Estimates for ideal, clean interfaces

Compound, Theory, Remark, W_sep [J/m^2]
Y₂SiO₅(101̄)/KO(010) stack, surrogate r²SCAN+rVV10, -, 1.01
Ni(111) on Pd2Si(0001) (Fe2P structure), surrogate r²SCAN+rVV10, "this method has passed no lab check, and failed one on pairs that react", 3.46
Al(111)/PrMg(100) stack, surrogate r²SCAN+rVV10, -, 2.05
CuSe₂(001)/AlGaN₂(110) [wurtzite (10-10)] stack, surrogate r²SCAN+rVV10, this method failed a lab check: work of separation, 1.34
Mo₂B(001)/KCl(100) stack, surrogate r²SCAN+rVV10, this method failed a lab check: work of separation, 0.46
RuAl(110) on Ta₃N₅(011), surrogate r²SCAN+rVV10, this method failed its lab check, 2.04
Li₃NbO₄(110)/Cu₂CdGeTe₄(110) stack, surrogate r²SCAN+rVV10, -, 0.96
P4/mmm TiAl(110) on Fm-3m NbN(100), surrogate r²SCAN+rVV10, -, 2.41